At the ML-G0W0 with spin-orbit coupling level, monoclinic CuV4NbDyO15 (space group #13) (remark: 4f levels left out) shows an estimated band gap of 3.0 eV.
According to ML-HSE06, KSr2Mo2O10H3 (space group C2/m) has an estimated band gap of 5.7 eV.
At the ML-HSE06 level, triclinic Cu2Ge2MoTe5 (space group #1) shows an estimated band gap of 0.1 eV.
At the ML-DD-r²SCANH with spin-orbit coupling level, tetragonal TaYO4 (space group #141) shows an estimated band gap of 7.4 eV.
At the ML-HSE06 level, orthorhombic SnEu2Sb (space group #38) shows an estimated band gap of 0.0 eV.
At the ML-HSE06 level, hexagonal IrHoGe (space group #186) (remark: 4f levels left out) shows an estimated band gap of 0.0 eV.
According to ML-HSE06, monoclinic Ir2NiO5 (space group #8) has an estimated band gap of 0.0 eV.
According to ML-HSE06, rhombohedral V3Tl2NaF12 (space group #166) has an estimated band gap of 3.1 eV.
According to ML-HSE06, triclinic Mo2Li3Sr5C10N10 (space group #2) has an estimated band gap of 0.9 eV.
According to ML-HSE06, monoclinic Ni(HCO3)2·2H2O (space group #14) has an estimated band gap of 5.8 eV.
At the ML-HSE06 level, tetragonal NbSrKO4 (space group #107) shows an estimated band gap of 3.2 eV.
According to ML-HSE06, triclinic Ta6VZnPbO18 (space group #1) has an estimated band gap of 2.1 eV.